ML estimates for real and hypothetical materials (not calculations).

Within ML-r²SCAN with hybrid band edges, B₀.₇Zr₀.₃Se₁.₆₅ on a SiGe substrate (remark: a learned potential made the glass; this method failed a lab check) is found to have an electron barrier of 1.41 eV. Within ML-r²SCAN with hybrid band edges, Ta₀.₉Zr₀.₁O₂.₄₅ on a 4H-SiC substrate (remark: a learned potential made the glass; this method failed a lab check) is found to have an electron barrier of 0.34 eV. Within ML-r²SCAN with hybrid band edges, Hf₀.₆Ca₀.₄O₁.₆ on a 4H-SiC substrate (remark: a learned potential made the glass; this method failed a lab check) is found to have an electron barrier of 0.50 eV. Within ML-r²SCAN with hybrid band edges, Al₀.₈B₀.₂O₀.₉₁N₀.₃₉ on a 4H-SiC substrate (remark: a learned potential made the glass; this method failed a lab check) is found to have an electron barrier of 1.05 eV. Within ML-r²SCAN with hybrid band edges, Ga₀.₈Hf₀.₂O₁.₆ on a 1L-MoS₂ substrate (remark: a learned potential made the glass; this method failed a lab check) is found to have an electron barrier of 0.69 eV. Hf₀.₆La₀.₄O₁.₅₄N₀.₁₇ on a Ge substrate was studied in ML-r²SCAN with hybrid band edges, after melting in r²SCAN (remark: this method failed a lab check), where its electron barrier equals 2.53 eV. Within ML-r²SCAN with hybrid band edges, Ge₀.₆Al₀.₄N₁.₂ on a Ga₂AsP substrate (remark: a learned potential made the glass; this method failed a lab check) is found to have an electron barrier of 0.38 eV. Within ML-r²SCAN with hybrid band edges, GaO₀.₆N₀.₆ on a GaN substrate (remark: a learned potential made the glass; this method failed a lab check) is found to have an electron barrier of 0.01 eV. B₀.₇Sm₀.₃O₁.₅ on a SiGe substrate was studied in ML-r²SCAN with hybrid band edges (remark: a learned potential made the glass; this method failed a lab check; 4f levels left out), where its electron barrier equals 3.08 eV. Within ML-r²SCAN with hybrid band edges, SnO₂ on a SiGe₃ substrate (remark: a learned potential made the glass; this method failed a lab check) is found to have an electron barrier of -1.07 eV. Within ML-r²SCAN with hybrid band edges, Tb₂Zr₂O₇ on a GaN substrate (remark: a learned potential made the glass; this method failed a lab check; 4f levels left out) is found to have an electron barrier of 1.46 eV. Hf₀.₉P₀.₁O₂.₀₅ on a GaSb substrate was studied in ML-r²SCAN with hybrid band edges (remark: a learned potential made the glass; this method failed a lab check), where its electron barrier equals 2.49 eV. Within ML-r²SCAN with hybrid band edges, LaNbO₄ on a 1L-MoSe₂ substrate (remark: a learned potential made the glass; this method failed a lab check) is found to have an electron barrier of 1.82 eV. amorphous Ta0.7Si0.3O1.43P0.61 on monolayer MoS2 was studied in ML-r²SCAN with hybrid band edges (remark: a learned potential made the glass; this method failed a lab check), where its electron barrier equals 1.10 eV. Within ML-r²SCAN with hybrid band edges, Al₀.₇La₀.₃O₁.₅ on a 3C-SiC substrate (remark: a learned potential made the glass; this method failed a lab check) is found to have an electron barrier of 2.91 eV. Si₀.₈Al₀.₂O₁.₃₈N₀.₃₅ on a GaN substrate was studied in ML-r²SCAN with hybrid band edges (remark: a learned potential made the glass; this method failed a lab check), where its electron barrier equals 3.53 eV.